* HoAu6Si2 in C2/m: ML-r2SCAN meta-GGA energy of formation -0.31 eV per atom
* monoclinic Ag2MgSiSe4 in #7, (010) facet: ML-r2SCAN meta-GGA adsorption energy of H2O by r2SCAN -0.91 eV
* rhombohedral LaScAu2Hf2 in #160: ML-DFT (PBEsol) shear modulus 37.4 GPa
* amorphous Y81W19 oxide: ML-r2SCAN+rVV10 (remark: a learned potential made the glass) density 5.70 g/cm³
* rhombohedral MgCrF6 in #148: ML-r2SCAN meta-GGA shear modulus 33.8 GPa
* cubic BaS (100) covered by CrSi2-type TaGe2 (0001): ML-r2SCAN+rVV10 with HSE06 band edges (remark: this method failed a lab check) electron barrier 0.59 eV
* stack of two MoCdSO6 monolayers: ML-r2SCAN+rVV10 (remark: this method failed a lab check) work of separation 0.452 J/m²
* Pnma LaGaO3(100) on Pm-3m ScAl3(110): ML-r2SCAN+rVV10 (remark: this method failed a lab check) work of separation 2.27 J/m²
* tetragonal Na2PbF6 in #139: ML-r2SCAN+U predicted band gap 3.65 eV
* monoclinic Ca3Ge2P4 in #14, P-site Se (SeP): ML-HSE06 hybrid DFT (remark: further charges may be stable) transition level above valence band (+1/0) 1.39 eV
* a-Ge–P–Te–Se (32 at.% Ge, 12 at.% P, 27 at.% Te and 29 at.% Se): ML-r2SCAN meta-GGA (remark: a learned potential made the glass) static dielectric constant 17.3
* a-Ge–Si–Sb–Se–S (15 at.% Ge, 19 at.% Si, 9 at.% Sb, 8 at.% Se and 49 at.% S): an ML model of a learned potential density 2.73 g/cm³